Properties predicted by machine learning for possibly hypothetical materials (not calculations):

compound; functional; remark; W_sep [J m-2]
Mo(110) in contact with WSi2(001); ML-r2SCAN+rVV10; this method failed a lab check; 4.73
Ca(111) on Sc2Si2O7(110) (thortveitite structure); ML-r2SCAN+rVV10; this method failed a lab check; 1.07
CoAl(110) in contact with SrF2(110); ML-r2SCAN+rVV10; this method failed a lab check; 0.48
Cu(001) on LaGaO3(120) (orthorhombic perovskite structure); ML-r2SCAN+rVV10; this method failed a lab check; 1.22
Pb(001) in contact with ZrN(110); ML-r2SCAN+rVV10; this method failed a lab check; 1.71
Pb(001) in contact with CaF2(111); ML-r2SCAN+rVV10; this method failed a lab check; 0.24
Ce(111) in contact with MoB(110); ML-r2SCAN+rVV10; this method failed a lab check; 3.49
K(110) in contact with LiF(110); ML-r2SCAN+rVV10; this method failed a lab check; 0.22
Pb(001) on CoSi2(110) (fluorite structure); ML-r2SCAN+rVV10; this method failed a lab check; 1.51
Os(0001) in contact with ZnGa2O4(001); ML-r2SCAN+rVV10; this method failed a lab check; 1.40
CoAl(110) in contact with B-terminated ScB2(0001); ML-r2SCAN+rVV10; this method failed a lab check; 4.89
Rh(111) in contact with HfN(110); ML-r2SCAN+rVV10; this method failed a lab check; 4.51
AgMg(110) in contact with ZrSi2(001); ML-r2SCAN+rVV10; this method failed a lab check; 1.91
Sb(0001) in contact with B-terminated AlB2(0001); ML-r2SCAN+rVV10; this method failed a lab check; 0.71
Al(001) in contact with HfC(001); ML-r2SCAN+rVV10; this method failed a lab check; 2.09
Mg(0001) in contact with Li2O(110); ML-r2SCAN+rVV10; this method failed a lab check; 0.80
In(101) in contact with Y2SiO5(−111); ML-r2SCAN+rVV10; this method failed a lab check; 0.68
Hf(0001) in contact with NiSi2(110); ML-r2SCAN+rVV10; this method failed a lab check; 3.96
CuAu(101) in contact with V-terminated VB2(0001); ML-r2SCAN+rVV10; this method failed a lab check; 4.06
Bi(0001) in contact with ZnO(11−20); ML-r2SCAN+rVV10; this method failed a lab check; 0.55
AgMg(110) in contact with Mo2N(101); ML-r2SCAN+rVV10; this method failed a lab check; 2.29
Na(110) on TiO2(101) (anatase structure); ML-r2SCAN+rVV10; this method failed a lab check; 1.12
Sb(0001) in contact with Ni2B(112); ML-r2SCAN+rVV10; this method failed a lab check; 1.83
TiN(001) in contact with CuAlO2(01−12); ML-r2SCAN+rVV10; this method failed a lab check; 1.09
Fe(110) in contact with Al-terminated AlB2(10−14); ML-r2SCAN+rVV10; this method failed a lab check; 3.53
AgMg(110) in contact with Ca-terminated CaZrO3(010); ML-r2SCAN+rVV10; this method failed a lab check; 0.94
W(110) in contact with quartz-type GeO2(0001); ML-r2SCAN+rVV10; this method failed a lab check; 1.32
RuAl(110) in contact with Ta2C(01−11); ML-r2SCAN+rVV10; this method failed a lab check; 4.21
Pt3Sn(111) in contact with V-terminated V2AlC(0001); ML-r2SCAN+rVV10; this method failed a lab check; 4.97
Cu(001) in contact with TiN(110); ML-r2SCAN+rVV10; this method failed a lab check; 2.79
Al(001) in contact with TaN-terminated Ta2N(−12−11); ML-r2SCAN+rVV10; this method failed a lab check; 3.18
Ir(111) in contact with MoO2(−101); ML-r2SCAN+rVV10; this method failed a lab check; 1.63